A fitted model's guesses for known or invented materials (not simulated directly):

Q: What does ML-r2SCAN+rVV10 and r2SCAN give for triclinic Ag2AlSbS4 (P1)?
A: The intensity of the strongest infrared line is 488 km/mol.

Q: What does ML-r2SCAN give for wurtz-stannite Ag2CdGeS4?
A: The intensity of the strongest infrared line is 361 km/mol.

Task: estimate the ML-r2SCAN result for orthorhombic RbLi2ScO3 (Pmmn).
Answer: intensity of the strongest infrared line 1041 km/mol

Q: What does ML-r2SCAN+rVV10 and r2SCAN give for KBa2PaSe5 (Immm)?
A: The intensity of the strongest infrared line is 569 km/mol.